Estimates, from a fitted model

Columns: ML-estimated forbidden gap [electronvolts]; ML-estimated Debye temperature Θ_D [K]
Ca0.4C3.6H19Cs19Hg7N4Se19, 2.1, 120
Ca3GeI2 (Fddd), 1.7, 230
BaCu0.8Ag1.2O2, 2.7, 220
Gd2TeSe2, 1.6, 200
Cd3Fe2Sn3Te12, 0.57, 170
Zn3CrTe2O4, 1.4, 270
ZnHg3O0.2S1.8Cl4, 2.6, 140
TeBr0.5I3.5, 1.3, 100
KGdO2, 5.3, 370
Na2PdO2, 1.7, 370
SmSeO3F, 4.7, 300
Cu12Sb2.6P0.4AsS16, 1.1, 310
Cd4GeS6Co0.004Fe0.001, 2.5, 230
Sr3Cu3PdSeO11, 1.7, 350
Gd3AlTe6, 1.2, 190
Al0.62In0.38N, 3.3, 620
Mg3Si4Ni2As4O23, 4.8, 570
LiYCs2Br6, 5.9, 150
Ba5I9, 5.3, 140
Sm2Sb3Se9, 0.8, 190
K2Ti2S9, 1.7, 250
Al0.95Rh0.05H1.88, 3.0, 480
Ba0.05Ca0.95O (Fm-3m, No. 225), 6.6, 600
Hf0.5Zr0.5SSe, 1.3, 220
BiI0.06Br0.94, 0.31, 110
Cs12Al3As7, 1.2, 120
Sr3N0.92O0.06Sb0.4Bi0.6, 0.9, 270
Ge0.9Si0.1Se2 (P-3m1, No. 164), 2.1, 180
Sr2H6Au5F2, 2.0, 190
Cr0.2Mo1.86S3, 0.54, 370
Zn3GeS5, 3.2, 320
C16H12N8PdHg0.01Pt0.99S4, 2.6, 220